Surrogate-model predictions

crystal  theory  remark  result
fcc Ag (110) on orthorhombic BiInO₃ (100)  ML-r2SCAN+rVV10  this method failed a lab check: work of separation  interface separation energy 1 J/m^2
Zr-terminated SrZrO₃ (010) (orthorhombic perovskite structure)/Al (111) interface  ML-r2SCAN+rVV10  this method failed a lab check: a work of adhesion's change between two substrates  work of interfacial separation per unit area 1.2 J/m^2
Ta₂Si (112) (CuAl2 structure)/AgMg (110) interface  ML-r2SCAN+rVV10  this method has passed no lab check, and failed one on pairs that react  work of interfacial separation per unit area 2.3 J/m^2
orthorhombic KAuO₂ (011) on monoclinic Y₂SiO₅ (201̄)  ML-r2SCAN+rVV10  -  interface separation energy 0.8 J/m^2
cubic LaSe (100) on rhombohedral SrZrN₂ (101̄4)  ML-r2SCAN+rVV10  this method failed a lab check: work of separation  interface separation energy 0.8 J/m^2
NiGe (210) (MnP structure)/Ti (0001) interface  ML-r2SCAN+rVV10  this method has passed no lab check, and failed one on pairs that react  work of interfacial separation per unit area 3.8 J/m^2
Pm-3m PdCu3(110) on R-3m RbTbSe2(10-14)  ML-r2SCAN+rVV10  this method failed a lab check: work of separation  interface separation energy 1.2 J/m^2
bcc Cs (110) on rhombohedral GaF₃ (011̄2)  ML-r2SCAN+rVV10  this method failed a lab check: work of separation  interface separation energy 1.2 J/m^2